Task: estimate the ML-r²SCAN+U result for MoSi2O7 [Ccc2].
Answer: modulus of rigidity 26 GPa